Surrogate-model predictions

- HfO2 (Pca21), Lu on Hf's site next to Si on Hf's site: estimated hybrid DFT (HSE06) binding energy ((Lu_Hf–Si_Hf)× from Lu_Hf′ + Si_Hf•, energy cost of separating the pair) 0.39 eV
- beta-Ga2O3 (C2/m), Cd on Ga's site next to Ti on Ga's site: ML-hybrid DFT (HSE06) binding energy ((Cd_Ga–Ti_Ga)•• from Cd_Ga• + Ti_Ga•, energy cost of separating the pair) -0.07 eV
- alpha-Al2O3 (R-3c, No. 167), N_O–Cr_i: estimated hybrid DFT (HSE06) binding energy ((N_O–Cr_i)•••• from N_O• + Cr_i•••, energy cost of separating the pair) -0.16 eV
- 4H-SiC, F_C–Ga_C: estimated hybrid DFT (HSE06) binding energy (neutral defects, energy cost of separating the pair) 3.31 eV
- diamond cubic Si (Fd-3m), Ag on Si's site next to a vacancy of Si: ML-hybrid DFT (HSE06) binding energy ((Ag_Si–V_Si)′′ from Ag_Si′ + V_Si′, energy cost of separating the pair) 3.02 eV
- alpha-quartz SiO2 (P3_221, No. 154), Li_Si–V_O: ML-hybrid DFT (HSE06) binding energy (EF at the CBM, energy cost of separating the pair) 0.83 eV
- GaN (gallium nitride), Sb_Ga–V_Ga: surrogate hybrid DFT (HSE06) binding energy (neutral defects, energy cost of separating the pair) 5.39 eV